| crystal | space group | system | functional | remark | result |
|---|---|---|---|---|---|
| CdCa2Ba3As2P14 | I4/mmm | - | ML-HSEsol | - | predicted band gap 1.38 eV |
| Hf | P6_3/mmc | aluminum dissolved at low concentration | ML-DFT-r2SCAN | - | heat of solution from its element -0.63 eV |
| (010)-oriented VAgOF4 surface | Fdd2 | from the bulk band edges | ML-DFT-HSE06 | - | ionization potential 8.49 eV |
| SrPt2Co3 intermetallic | C2/m | (100) slab | an ML model of the study of adsorption in HSE06 (starting from r2SCAN+rVV10's structures) | - | adsorption energy of O by HSE06 -0.56 eV |
| PtTeS4 | C2/m | interstitial Te | ML-r2SCAN+rVV10 with HSE06 band edges | further charges may be stable | transition level above valence band (+1/0) 0.70 eV |
| Sr2ScWO6 | C2/m | - | ML-DFT-HSE06 | - | predicted band gap 0.86 eV |
| Ir2P(110) [Fm-3m] covered by Sr3GeO(100) [Pnma] | - | - | ML-r2SCAN+rVV10 | this method failed a lab check | work of separation 2.10 J/m² |
| BiAs2O6 | P6_3 | neutral oxygen vacancy defect (VO), oxygen chemical potential at its upper limit | ML-DFT-r2SCAN | - | formation energy 1.89 eV |
| amorphous As58Sb6S36 | - | - | an ML model of a learned potential | - | density 3.75 g/cm³ |
| magnesium scandium oxide MgSc2O4 | Imma | manganese replacing scandium (MnSc) | ML-r2SCAN with HSE06 band edges | further charges may be stable | transition level above valence band (+1/0) 2.45 eV |
| tungsten boride WB | Pnma | B_i migration, path: the easiest | ML-r2SCAN on a learned potential's paths | - | migration barrier 0.98 eV |
| barium bismuth scandium sulfide Ba3BiScS6 | R-3c | (01-18) slab, from the bulk band edges | ML-DFT-HSE06 | - | ionization potential 4.50 eV |